# Learned estimates of DFT results for possibly hypothetical materials (not simulated directly)

According to ML-DD-RSH-CAM, F vacancy in Rb2LiAl3F12 (space group R-3m) (remark: further charges may be stable) has a transition level above valence band (0/-1) of 9.3 eV.
At the ML-r2SCAN+U level, HfTiO$_{4}$ (space group Pmma) shows a hole mass of 2.1 m_e.
According to ML-r²SCAN, the (Pt_Ga + Ga_Pt) defect complex in BaPdPtGa (space group R3m) (charge: 0) has an energy to exchange two nearby atoms of 1.1 eV.
According to ML-r²SCAN, the (211) surface of CaHf2O5 (space group P-1) has a surface energy of 1.2 J/m2.
At the ML-r2SCAN+rVV10 level, the Y$_{5}$AgS$_{8}$ (101) surface (space group I$\bar{4}$) (from the bulk band edges) shows an ionization energy of 5.7 eV.
According to ML-r2SCAN+rVV10, $\mathrm{V_{N}}$[0] in C$_{4}$H$_{8}$N$_{4}$ (space group P2$_{1}$/c) (N-rich) has a defect formation energy of 1.7 eV.
At the ML-r²SCAN level, Sc$_{2}$MgRh$_{4}$In (space group P4/mmm) shows a shear modulus of 73 GPa.
At the ML-r²SCAN level, Cs$_{2}$AgTaS$_{4}$ (space group Fddd) shows an energy of formation of -1.3 eV/atom.